| Compound | Theory | Grain boundary segregation free energy [eV] |
|---|---|---|
| Mo(Tl) alloy at 600 K | ML-DFT-r2SCAN | -1.36 |